Neural-network predictions (not first-principles results)

ML-r²SCAN run on KMo4Cl11 (Pmma) finished: splitting between the lowest and second-lowest conduction bands = 0.00 eV
ML-r²SCAN+rVV10 run on InPOS₃ (P1, #1) finished: splitting between the lowest and second-lowest conduction bands = 0.70 eV
ML-r²SCAN+rVV10 run on Rb2MoSe4 (Pnma) finished: splitting between the lowest and second-lowest conduction bands = 0.03 eV
ML-r²SCAN run on CuMgScSe3 (P21/m) finished: splitting between the lowest and second-lowest conduction bands = 0.32 eV
ML-r²SCAN run on lithium gallosilicate bromide sodalite (Li₄Ga₃Si₃O₁₂Br) finished: splitting between the lowest and second-lowest conduction bands = 1.67 eV
ML-r²SCAN run on Sr₂HgH₆ (Immm, #71) finished: splitting between the lowest and second-lowest conduction bands = 1.39 eV
ML-r²SCAN+rVV10 run on Cs₃Bi (caesium bismuthide) (P3̄c1, #165) finished: splitting between the lowest and second-lowest conduction bands = 1.29 eV
ML-r²SCAN+rVV10 run on TlSnClF₂ (P2₁, #4) finished: splitting between the lowest and second-lowest conduction bands = 0.27 eV
ML-r²SCAN run on KYSe₈O₈ (P4/mcc, #124) finished: splitting between the lowest and second-lowest conduction bands = 0.02 eV
ML-r²SCAN+rVV10 run on Sr₂LaAlSe₅ (Cmc2₁, #36) finished: splitting between the lowest and second-lowest conduction bands = 0.20 eV
ML-r²SCAN+rVV10 run on Li₂NiTeO₆ (P1, #1) finished: splitting between the lowest and second-lowest conduction bands = 0.83 eV
ML-r²SCAN+rVV10 run on Ti₆H₆CdN₈O₄ (P2, #3) finished: splitting between the lowest and second-lowest conduction bands = 0.06 eV
ML-r²SCAN run on BaCdTe₂ (I4̄2d, #122) finished: splitting between the lowest and second-lowest conduction bands = 0.54 eV
ML-r²SCAN run on Li₂SrZrO₄ (P3₁21, #152) finished: splitting between the lowest and second-lowest conduction bands = 0.17 eV
ML-r²SCAN+rVV10 run on C₆H₆CdSc₈O₄ (C2/c, #15) finished: splitting between the lowest and second-lowest conduction bands = 0.05 eV
ML-r²SCAN run on Ca₄PbS₅ (P2₁, #4) finished: splitting between the lowest and second-lowest conduction bands = 0.23 eV
ML-r²SCAN+rVV10 run on C16H22O10Pb2 (P-1) finished: splitting between the lowest and second-lowest conduction bands = 0.20 eV
ML-r²SCAN run on La₃BiSn₄O₁₄ (R3̄m, #166) finished: splitting between the lowest and second-lowest conduction bands = 0.86 eV
ML-r²SCAN+rVV10 run on Ag2HgSiTe3S (Cm) finished: splitting between the lowest and second-lowest conduction bands = 1.43 eV
ML-r²SCAN run on NbO(VO₄) (Cc, #9) finished: splitting between the lowest and second-lowest conduction bands = 0.19 eV
ML-r²SCAN+rVV10 run on C8H7ClFIO (P-1) finished: splitting between the lowest and second-lowest conduction bands = 0.09 eV
ML-r²SCAN run on Sm₄AlCS₉ (P2, #3) finished: splitting between the lowest and second-lowest conduction bands = 0.11 eV
ML-r²SCAN run on CdPt(VO₄)₂ (C2/m, #12) finished: splitting between the lowest and second-lowest conduction bands = 0.32 eV
ML-r²SCAN+rVV10 run on LiTl₂GaBiCl₁₃ (C2/c, #15) finished: splitting between the lowest and second-lowest conduction bands = 0.17 eV
ML-r²SCAN+rVV10 run on TaBrF₈ (C2, #5) finished: splitting between the lowest and second-lowest conduction bands = 0.11 eV
ML-r²SCAN run on CaAsPPdO₇ (P2₁/c, #14) finished: splitting between the lowest and second-lowest conduction bands = 0.01 eV
ML-r²SCAN run on CaGaGeH (P3m1) finished: splitting between the lowest and second-lowest conduction bands = 1.01 eV
ML-r²SCAN run on Y(ZrO₃)F (P1̄, #2) finished: splitting between the lowest and second-lowest conduction bands = 0.10 eV
ML-r²SCAN run on K₂BiNb₅O₁₅ (P4/mbm, #127) finished: splitting between the lowest and second-lowest conduction bands = 0.02 eV
ML-r²SCAN+rVV10 run on C₁₂H₁₃CsP₂O₄ (P2₁/c, #14) finished: splitting between the lowest and second-lowest conduction bands = 0.00 eV
ML-r²SCAN+rVV10 run on TlLaTe₂ (Pmmn, #59) finished: splitting between the lowest and second-lowest conduction bands = 0.03 eV
ML-r²SCAN run on Rb2Ti(IO3)6 (R-3) finished: splitting between the lowest and second-lowest conduction bands = 0.03 eV